Machine-learning estimates, not calculations

Within estimated r²SCAN+rVV10, rutile-type RuO2(100) grown on monoclinic Pd7Se2(001) is found to have a work of separation of 1.33 J/m².

Within estimated r²SCAN+rVV10, R-3m PtTe(0001) on Fm-3m Ni(111) is found to have a work of separation of 2.06 J/m².

Within estimated r²SCAN+rVV10, hexagonal WC(10-10) grown on rhombohedral TlBiS2(01-12) (remark: this method failed a lab check: work of separation) is found to have a work of separation of 1.07 J/m².

Within estimated r²SCAN+rVV10, cubic FeNi3(100) grown on α-Co2Si(101) is found to have a work of separation of 4.77 J/m².

Pnma Sn2S3(001) on Immm Li2PdO2(001) was studied in estimated r²SCAN+rVV10, where its work of separation equals 0.45 J/m².

orthorhombic ZrTe5(010) grown on rhombohedral TlSbTe2(0001) was studied in estimated r²SCAN+rVV10 (remark: this method failed a lab check: work of separation), where its work of separation equals 0.26 J/m².

Within estimated r²SCAN+rVV10, Fm-3m ScB12(100) on Fd-3m Gd2Ti2O7(100) (remark: this method failed a lab check: work of separation) is found to have a work of separation of 1.78 J/m².

Within estimated r²SCAN+rVV10, cubic Cs2TeCl6(110) grown on zinc-blende BN(100) is found to have a work of separation of 0.29 J/m².

Within estimated r²SCAN+rVV10, tetragonal NbRu(111) grown on orthorhombic Nb5B6(010) is found to have a work of separation of 5.14 J/m².

hexagonal Ti(0001) grown on trigonal TiTe2(0001) was studied in estimated r²SCAN+rVV10, where its work of separation equals 2.08 J/m².

Within estimated r²SCAN+rVV10, Cmcm Hf3AlN(001) on P63/mmc MnSb(10-10) is found to have a work of separation of 2.47 J/m².

P-Ti3AlC(100) grown on hexagonal YCu5(0001) was studied in estimated r²SCAN+rVV10, where its work of separation equals 3.12 J/m².

Within estimated r²SCAN+rVV10, cubic LaZn(110) grown on cubic Fe(110) is found to have a work of separation of 3.05 J/m².

Within estimated r²SCAN+rVV10, I4/mmm Pa(101) on Fm-3m Ag(111) is found to have a work of separation of 2.6 J/m².

tetragonal Cu2ZnGeS4(001) grown on tetragonal TmOI(001) was studied in estimated r²SCAN+rVV10, where its work of separation equals 0.38 J/m².

Within estimated r²SCAN+rVV10, L12 ThRh3(100) grown on cubic KCl(100) (remark: this method failed a lab check: work of separation) is found to have a work of separation of 0.53 J/m².

Within estimated r²SCAN+rVV10, tetragonal TiAl3(001) grown on hexagonal VP(10-10) is found to have a work of separation of 3.33 J/m².

Within estimated r²SCAN+rVV10, orthorhombic PtGe2(110) grown on AlB2-type YbSi2(11-21) is found to have a work of separation of 1.65 J/m².

face-centered cubic Rh(111) grown on cubic V3Sb(100) was studied in estimated r²SCAN+rVV10, where its work of separation equals 4.67 J/m².

I4/m Nb5Te4(100) on P42/m PdS(110) was studied in estimated r²SCAN+rVV10 (remark: this method failed a lab check: work of separation), where its work of separation equals 0.76 J/m².

Within estimated r²SCAN+rVV10, tetragonal Nb5Se4(100) grown on tetragonal TaAs(001) is found to have a work of separation of 2.03 J/m².

D03-ordered Fe3Al(110) grown on tetragonal AgInS2(110) was studied in estimated r²SCAN+rVV10 (remark: this method failed a lab check: work of separation), where its work of separation equals 2.26 J/m².

cubic ZnSe(110) grown on cubic Mg2Sn(110) was studied in estimated r²SCAN+rVV10, where its work of separation equals 0.51 J/m².

Fm-3m SnF3(100) on Pnnm CaCl2(100) was studied in estimated r²SCAN+rVV10, where its work of separation equals 0.43 J/m².